Rough figures, taken from calculations and perturbed at random

formula  space group  system  method  remark  result
monoclinic HfO2  P21/c  Nb on Hf's site next to interstitial O  approximate HSE06  the host may rearrange around Nb_Hf–O_i(-3)  (-2/-3) CTL above the VBM 4.46 eV
wurtzite aluminum nitride  -  C(N)-Mg(Al)  approximate HSE06  -  (-1/-2) CTL above the VBM 2.95 eV
hexagonal La2O3  P-3m1  N on O's site next to interstitial H  approximate HSE06  the host may rearrange around N_O–H_i(+6); N_O–H_i(+6) may not be converged; N_O–H_i(+5) may not be converged  (+6/+5) CTL above the VBM 1.47 eV
monoclinic zirconia  P2_1/c  C(O)-Mg(Zr)  approximate HSE06  -  association energy (neutral defects, energy released on pairing) 4.63 eV